Approximate values: calculated results with some random noise added.

Method: approximate r2SCAN; property: change in ΔE$_v$ and ΔE$_c$ (Si$_{0.5}$Ge$_{0.5}$ − Si); structure: Pb in place of Ge or Si at the interface of Si0.5Ge0.5 on Si(111) (1.95×10¹⁴ per cm²) (remark: the alloy is an ordered stand-in); value: 0.00 eV.
Note that the approximate r2SCAN ΔE (substituting for Ge in bulk Si$_{0.75}$Ge$_{0.25}$, relative to the main interface site) for Tl_Ge or Tl_Si at the interface between Si and the Si$_{0.75}$Ge$_{0.25}$(001) substrate (sheet concentration of 1.66×10¹⁴ atoms/cm²) (remark: the alloy is an ordered stand-in) is 0.09 eV.
We report the approximate r2SCAN lowest energy found relative to the nearest-neighbour configuration for defects 2.95 Å apart in charge state -2 for a substitutional Mg dopant neighboring a substitutional Si dopant in cubic C (Fd-3m) as -1.9 eV.
Checked the approximate r2SCAN ΔE$_{seg}$ (deepest site) for Zr-doped Rh at 550 K and got about -0.8 eV.
For reference, the approximate HSE06 complex binding energy (positive if bound) for ($\mathrm{C_{N}}$-$\mathrm{Ca_{Al}}$)$^{×}$ from $\mathrm{C_{N}}^{×}$ + $\mathrm{Ca_{Al}}^{×}$ for C at the N position neighboring Ca at the Al position in wurtzite AlN is about 0.9 eV.
Next is Pm-3m BaNbO3(111) on R-3m YOF(0001) (remark: this method failed a lab check: work of separation), where approximate r2SCAN+rVV10 puts the W$_{sep}$ at about 1.0 J/m2.
Approximate r2SCAN predicts the energy change on moving from the main interface site to an interstitial site in the bulk of silicon for interstitial O at the GaP/Si(001) interface (sheet concentration of 1.69×10¹⁴ atoms/cm²) to be 0.20 eV.
Based on approximate HSE06+SOC, the CBO (In$_{0.25}$Ga$_{0.75}$As relative to In$_{0.8125}$Al$_{0.1875}$As$_{0.875}$P$_{0.125}$) for In0.8125Al0.1875As0.875P0.125/In0.25Ga0.75As on InP(001) is estimated at about -0.25 eV.
With exchange and correlation described by approximate PBE0, the ε(-4/-2) − E$_v$ for Si on Hf's site next to Si on Hf's site in monoclinic HfO2 (P21/c) (remark: some electrons of Si_Hf–Si_Hf(-4) may be the host's own; Si_Hf–Si_Hf(-4) may not be converged) is about 6.38 eV.
We consider diffusion of interstitial S in wurtzite AlN (q=-2) (remark: r2SCAN's barrier changed by +0.35 eV from the smaller supercell to the larger, so it may not be converged in the cell's size), for which the approximate r2SCAN upper-bound estimate of the three-dimensional migration energy barrier is 1.7 eV.
